Estimates, from a fitted model

Columns: ML-estimated fundamental gap [electronvolts]; ML-estimated shear modulus [GPa]; ML-estimated heat of formation [eV/atom]
Sc3.2GeBi0.8Se7 (space group P-3m1, #164): 0.9, 26, -1.31
B3Pb10Br2.75I0.25O13: 3.3, 16, -1.61
Ag3SeBr: 0.8, 11, -0.25
ZrSn3Sb3Te2Cl15: 2.1, 9, -1.07
MgSrBaP2: 1.7, 29, -1.20
AgB3H6SeO7: 3.6, 14, -1.45
BiI0.34Br0.66: 0.17, 7.5, -0.43
SnAg2MgS3O: 2.1, 17, -0.85
Sc0.94Y0.06TlS2: 1.5, 30, -1.56
HfS0.3Se1.7: 1.2, 25, -1.53
copper(I) phosphate: 2.4, 26, -1.40
CdNdRbTe3: 1.8, 12, -1.21
Rh2Na2C2O7: 2.4, 26, -1.47
Na2.2Ag0.8MoClO4: 3.7, 15, -1.84
Rb2SnI6O18: 3.9, 16, -0.74
Gd2Si2S2O5: 4.4, 47, -3.07